ML estimates for real and hypothetical materials.

Crystal, Symmetry, Theory, Polaron effective mass m*p (electron) [mₑ]
GeSTe, P2_1/c, ML-r2SCAN+rVV10 and r2SCAN, 0.63
Na8P2S, C2/m, ML-r2SCAN, 0.230
GeS (germanium monosulfide), Pnma, ML-r2SCAN+rVV10 and r2SCAN, 0.380
ZrNF (zirconium nitride fluoride), Pmmn, ML-r2SCAN+rVV10 and r2SCAN, 0.99
OTeZr, P2_13, ML-r2SCAN, 1.15
ordered Zn0.75Mg0.25S, P-43m, ML-r2SCAN+rVV10 and r2SCAN, 0.238
AuH6NaPd, F-43m, ML-r2SCAN, 0.361
AlAsO5Ru, P2_1/m, ML-r2SCAN, 4.1
MgCa4O5, P3m1, ML-r2SCAN, 1.12
CdCs4Hg2Te7, P6_3/mcm, ML-r2SCAN+rVV10 and r2SCAN, 0.64
C2HgO12Re2Zr4, P-3, ML-r2SCAN+rVV10 and r2SCAN, 3.27
INa3O4W, P4/nmm, ML-r2SCAN, 1.67
AgFSrTe, P4/nmm, ML-r2SCAN, 0.337
CaAl2O4 (monocalcium aluminate), P2_1/m, ML-r2SCAN, 3.26
Ba3Ti2O7, I4/mmm, ML-r2SCAN, 1.79
CuGeHo3N7, P6_3, ML-r2SCAN, 1.87